Output of a DFT surrogate for possibly hypothetical materials (not calculations)

## amorphous Ca2Ga2O5/GaN
ML-r2SCAN with hybrid band edges results
remark: a learned potential made the glass; this method failed a lab check
conduction band lineup (Ca2Ga2O5 measured from GaN): 0.9 eV

## amorphous Ga0.7Zr0.3O1.65/3C-SiC
ML-r2SCAN with hybrid band edges results
remark: a learned potential made the glass; this method failed a lab check
conduction band lineup (Ga0.7Zr0.3O1.65 measured from 3C-SiC): 0.8 eV

## amorphous SrHfO3/GaSb
ML-r2SCAN with hybrid band edges results
remark: a learned potential made the glass; this method failed a lab check
conduction band lineup (SrHfO3 measured from GaSb): 2.2 eV

## amorphous Y2Ti2O7/monolayer WSe2
ML-r2SCAN with hybrid band edges results
remark: a learned potential made the glass; this method failed a lab check
conduction band lineup (Y2Ti2O7 measured from WSe2): 1.3 eV

## amorphous N0.9Nb0.1O2.5/Si
ML-r2SCAN with hybrid band edges results
remark: a learned potential made the glass; this method failed a lab check
conduction band lineup (N0.9Nb0.1O2.5 measured from Si): 1.6 eV

## amorphous Tb0.9Sc0.1O1.5/4H-SiC
ML-r2SCAN with hybrid band edges results
remark: a learned potential made the glass; this method failed a lab check; 4f levels left out
conduction band lineup (Tb0.9Sc0.1O1.5 measured from 4H-SiC): -0.2 eV

## amorphous YScO3/4H-SiC
ML-r2SCAN with hybrid band edges results
remark: a learned potential made the glass; this method failed a lab check
conduction band lineup (YScO3 measured from 4H-SiC): 0.3 eV

## amorphous Nb0.8Sc0.2O2.3 on GaN
ML-r2SCAN with hybrid band edges results
remark: a learned potential made the glass; this method failed a lab check
conduction band lineup (Nb0.8Sc0.2O2.3 measured from GaN): 1.0 eV

## amorphous Hf0.8Mg0.2O1.1N0.47/4H-SiC
ML-r2SCAN with hybrid band edges results
remark: a learned potential made the glass; this method failed a lab check
conduction band lineup (Hf0.8Mg0.2O1.1N0.47 measured from 4H-SiC): 0.2 eV

## amorphous Si0.1Zr0.9O2/GaN
ML-r2SCAN with hybrid band edges results
remark: a learned potential made the glass; this method failed a lab check
conduction band lineup (Zr0.9Si0.1O2 measured from GaN): 1.5 eV

## amorphous Zr0.1Ti0.9O2/Ge
ML-r2SCAN with hybrid band edges results
remark: a learned potential made the glass; this method failed a lab check
conduction band lineup (Ti0.9Zr0.1O2 measured from Ge): 1.1 eV

## amorphous Zr2Sc2N5/4H-SiC
ML-r2SCAN with hybrid band edges results
remark: a learned potential made the glass; this method failed a lab check
conduction band lineup (Zr2Sc2N5 measured from 4H-SiC): -0.7 eV